silver indium sulfide (AgIn5S8) in F-43m, substitutional Zn on the In site (Zn_In), growth conditions giving the lowest defect formation energy
functional: ML-r2SCAN with HSE06 band edges
remark: further charges may be stable
defect formation enthalpy with the Fermi energy at midgap: 0.9 eV

amorphous Ga0.15Ge0.06Te0.43S0.36
functional: ML-r2SCAN+rVV10
remark: a learned potential made the glass
density (d): 4.5 g/cm3

Ta-Mo compound Ta3Mo in Fm-3m, (331) surface plane
functional: ML-RPBE
sulfur adsorption energy calculated with the RPBE functional: -3.0 eV

ScPdAl in P-62m
functional: ML-r²SCAN
G-modulus: 34 GPa

Zn4O3S in I-42m
functional: ML-r2SCAN+rVV10
effective mass of electrons: 0.20 m0

amorphous SiLaTiOxNy (Si:La:Ti = 79:13:8, O:N = 60:40)
functional: ML-r²SCAN
remark: a learned potential made the glass
E_form: -2.2 eV/atom

Sc-Zr-Co compound ScZrCo in Cmc21, (010) surface plane
functional: ML-r²SCAN
workfunction: 3.2 eV

Ce8SiAl3Se3 in R-3m, neutral Ce vacancy (V_Ce), Ce-rich limit
functional: ML-r2SCAN+rVV10
E_form: 2.3 eV

monolayer Sb2Te3 on Ga(010)
functional: ML-r2SCAN+rVV10 with HSE06 band edges
remark: this method failed a lab check
n-type SBH: -0.2 eV

amorphous As–Te–Se (6 at.% As, 14 at.% Te and 80 at.% Se)
functional: ML-r2SCAN with HSE06's shift
remark: a learned potential made the glass; this method failed a lab check
estimated optical gap E_opt from Tauc extrapolation: 1.1 eV

Nb3Mo2Tc3 in Pmmm
functional: ML-r²SCAN
ħω_p (r²SCAN): 6.1 eV

amorphous Si0.38Ca0.27Zr0.27Mg0.08O1.65
functional: ML-r2SCAN+rVV10
remark: a learned potential made the glass
density (d): 3.5 g/cm3

Er2Ti2AlGaO10 in C2/c
functional: ML-r²SCAN
remark: 4f levels left out
estimated band gap: 3.4 eV

InP3 contact on Ge(111)
functional: ML-r²SCAN
interfacial energy: 0.6 J m-2

face-centered cubic Mo, Cu as a dilute alloying solute
functional: ML-r²SCAN
impurity solution energy relative to its pure element: 1.1 eV

niobium indium carbide (Nb2InC) in R3m
functional: ML-r²SCAN
G-modulus: 101 GPa

a-Nd0.9Al0.1O1.5 on a Si substrate
functional: ML-r2SCAN with hybrid band edges
remark: a learned potential made the glass; this method failed a lab check; 4f levels left out
conduction band offset Ec(Nd0.9Al0.1O1.5) − Ec(Si): 1.8 eV

Ni2MgPd in P4/mmm
functional: ML-HSE06
estimated band gap: 0.0 eV

ML SnS/Ni(100) interface
functional: ML-r2SCAN+rVV10 with HSE06 band edges
remark: this method failed a lab check
n-type SBH: 0.7 eV

Ac-Cu-Mn compound AcCu2Mn2 in I4/mmm, neutral Ac vacancy (V_Ac), Ac-rich limit
functional: ML-r²SCAN
E_form: 3.4 eV

Mg7SiAg2Te7Se3 in P-4m2
functional: ML-HSEsol
estimated band gap: 1.6 eV

a-SiO2/a-HfO2 (oxide layer: 50% W + 50% Ti)
functional: ML-r²SCAN
remark: a learned potential made the glass; this method failed a lab check; the HfO2 is largely crystalline
ΔVT: -0.18 V

Pt2Ge3(100) (Pnma)/NiCl2(0001) (R-3m)
functional: ML-r2SCAN+rVV10 with HSE06 band edges
remark: this method failed a lab check
n-type SBH: 1.2 eV

CsMgF3 in Pm-3m
functional: ML-r²SCAN
remark: without LO-TO splitting
highest optical phonon frequency at Γ: 354 cm-1

V-Fe-Ir compound V2FeIr in Pmmm
functional: ML-r²SCAN
free-carrier plasma frequency: 4.3 eV

ScAlTeO6(10-12) surface in P-31c, from the bulk band edges
functional: ML-r²SCAN
IP: 8.1 eV

silver magnesium scandium sulfide (AgMg2ScS4) in P2/m
functional: ML-HSE06
high-frequency dielectric constant: 6.2

amorphous Ti0.37B0.35La0.28O1.685
functional: ML-r2SCAN+rVV10
remark: a learned potential made the glass
density (d): 4.3 g/cm3

OsTi/a-Al2O3 interface
functional: ML-r²SCAN
remark: a learned potential made the glass; this method failed a lab check
effective gate work function φm,eff: 3.9 eV

HfCr2Cu4C4S in Pmm2
functional: ML-r²SCAN
estimated band gap: 0.0 eV

scandium silver selenide (ScAgSe2) in P3m1
functional: ML-HSE06
estimated band gap: 2.0 eV

KRh(CO3)(OH)2 in Cmcm
functional: ML-r²SCAN
high-frequency dielectric constant: 3.3